Calculated results with some random noise added

Compound & Space group & System & Method & Remark & Result \\
\hline
silicon & - & complex of Sb substituting for Si and N at an interstitial site at nearest-neighbour separation & approximate HSE06 & - & E(+1/0) − E_VBM 0.26 eV \\
HfO2 & Pca21 & La on the Hf sublattice paired with La substituting for Hf at nearest-neighbour distance & approximate HSE06 & - & binding energy for La_Hf(-1) + La_Hf(-1) → La_Hf–La_Hf(-2) 0.11 eV \\
GaN & P63mc & +2 state of interstitial Zr atoms, wurtzite & approximate HSE06 & - & migration enthalpy (within the (0 0 1) plane) 1.43 eV \\
zinc-blende CdTe & F-43m & Na on the Cd sublattice and the Te monovacancy side by side & approximate HSE06 & - & +1/-1 level, VBM-referenced 1.28 eV \\
monoclinic ZrO2 & - & nearest-neighbor pair of a F_i interstitial and niobium at a zirconium site & approximate HSE06 & Nb_Zr–F_i can rearrange into a lower defect; the host may rearrange around F_i(0); F_i can rearrange into a lower defect & energy released by the reaction Nb_Zr(+1) + F_i(0) → Nb_Zr–F_i(+1) -0.06 eV \\
CuAu-type InGaAs2 & - & first-neighbour pair formed by S occupying one As site and a vacant As site, an ordered alloy & approximate HSE06 & - & defect-pair binding energy for S_As(+1) + v_As(+1) + 2 e⁻ → S_As–v_As(0) -0.03 eV \\
hafnon, HfSiO4 & - & O vacancy beside substitutional N on the O sublattice & approximate HSE06 & - & distance of the +2/+1 level below the conduction band 5.32 eV \\
alpha-quartz SiO2 & P3221 & carbon replacing a silicon atom & approximate HSE06 & some electrons of C_Si(-2) may be the host's own; the host may rearrange around C_Si(-2) & position of the 0/-2 level above the VBM 7.62 eV \\
β-Ga2O3 & - & Be on Ga's site next to Li on Ga's site & approximate HSE06 & the host may rearrange around Be_Ga–Li_Ga(+1) & energy of the +1/0 transition above the valence band top 0.79 eV \\
zinc-blende GaAs & F-43m & one Ga atom in place of a host As atom as a nearest neighbour of one In atom in place of a host Ga atom & approximate HSE06 & - & binding energy associated with Ga_As(-2) + In_Ga(0) → Ga_As–In_Ga(-2) -0.22 eV \\
beta-Si3N4 & - & nearest-neighbour configuration of a single C atom replacing Si and one B atom in place of a host Si atom & approximate HSE06 & - & stabilization energy of the pair in B_Si(-1) + C_Si(-2) → B_Si–C_Si(-3) -0.89 eV \\
AlAs & - & B_Al–V_Al pair, q = -3, zinc-blende & approximate HSE06 & The lowest form's or the saddle's largest moves, in the smaller cell and then in HSE06, add up to over 0.8 Å, so HSE06's value is less sure & migration barrier (in all three dimensions) 2.75 eV \\
MgO & Fm-3m & N on the O sublattice with substitutional Li on the Mg site as its nearest neighbour & approximate HSE06 & - & binding energy (positive if they attract) (Li_Mg(0) + N_O(+3) → Li_Mg–N_O(+3)) 3.66 eV \\
rutile GeO2 & - & Al_Ge-H_i complex & approximate HSE06 & - & binding energy (positive if they attract) (Al_Ge(-1) + H_i(+1) → Al_Ge–H_i(0)) 0.54 eV \\
cubic Y2O3 & Ia-3 & Ca replacing an Y atom next to a vacant Y site & approximate HSE06 & the host may rearrange around Ca_Y–v_Y(+1); the host may rearrange around v_Y(+2); a lower state of v_Y(+2) may be missing & energy released by the reaction Ca_Y(-1) + v_Y(+2) → Ca_Y–v_Y(+1) 0.73 eV \\
wurtzite AlN & P63mc & Li on Al's site next to Li on Al's site & approximate HSE06 & the host may rearrange around Li_Al–Li_Al(0); Li_Al–Li_Al can rearrange into a lower defect & equilibrium binding energy at the valence band's top 0.34 eV \\
InGaZnO4 & P2/m & nearest-neighbour configuration of the Sn-on-In substitution and the Hf-on-In substitution, an ordered alloy & approximate HSE06 & - & binding energy with pair and constituents neutral -0.6 eV \\
2H-WSe2 & - & N-on-Se substitution paired with the Re_W substitutional defect at nearest-neighbour distance & approximate HSE06 & the donor level of Re_W is probably too deep & binding energy (positive if they attract) (N_Se(-1) + Re_W(+1) → N_Se–Re_W(0)) -0.02 eV \\
ZnSe & - & Ge interstitial in the 0 charge state, zinc-blende & approximate r2SCAN & - & migration energy (in all three dimensions) 0.9 eV \\
cubic diamond (C) & - & complex of Be replacing a C atom and O replacing a C atom & approximate HSE06 & - & pair binding energy for a Fermi level at mid-gap 4.74 eV \\
fcc Ir & - & Pt on Ir moving with a neighbouring V_Ir & approximate r2SCAN & - & migration enthalpy (in all three dimensions) 2.62 eV \\
CaF2 & Fm-3m & Al(Ca) diffusing via V(Ca) in the -1 charge state, fluorite-type & approximate HSE06 & - & long-range migration barrier (in all three dimensions) 1.14 eV \\
α-Al2O3 & - & substitutional Zn on the Al site and substitutional Ti on the Al site on neighbouring sites & approximate HSE06 & - & energy of the 0/-1 transition below the conduction band bottom 3.15 eV \\
bixbyite In2O3 & - & Sn on In's site next to a vacancy of In & approximate HSE06 & - & binding energy (positive if they attract) (between neutral defects) 0.73 eV \\